| Crystal | Symmetry | Functional | Bulk modulus [GPa] |
|---|---|---|---|
| KLiCrCl6 | C2 | ML-r²SCAN+U+rVV10 | 18.4 |